Crystal, Symmetry, System, Method, Result
Mn (manganese), I-43m, dilute solid solution of tellurium, ML-r2SCAN meta-GGA, solution energy E_sol (elemental solute reference) 0.14 eV
Hf3Ge2/In2AsP(110) stack, -, -, ML-r2SCAN meta-GGA, interfacial energy γ 0.39 J/m^2